Calculated results with some random noise added

Q: What does approximate HSE06 give for substitutional Si on the Al sublattice beside substitutional O on the As sublattice in zinc-blende AlAs?
A: The +2/+1 thermodynamic level below the CBM is 1.71 eV.

Task: estimate the approximate HSE06 result for a complex of Mg substituting for Hf and Sc substituting for Hf in HfZrO4 [Pc] (an ordered alloy) (remark: the host may rearrange around Mg_Hf–Sc_Hf(+2); the host may rearrange around Mg_Hf–Sc_Hf(+1)).
Answer: depth of the +2/+1 level below the CBM 5.12 eV

Task: estimate the approximate HSE06 result for F on O's site next to Si on Y's site in bixbyite Y2O3.
Answer: 0/-1 thermodynamic level below the CBM 0.71 eV

Q: What does approximate HSE06 give for carbon replacing an oxygen atom next to a hydrogen interstitial in α-Al2O3?
A: The 0/-1 transition level relative to the CBM (downward) is 4.3 eV.

Task: estimate the approximate HSE06 result for one N atom in place of a host O atom as a nearest neighbour of an empty O lattice site in rhombohedral perovskite LaAlO3.
Answer: ε(0/-1) measured down from the conduction band edge 1.48 eV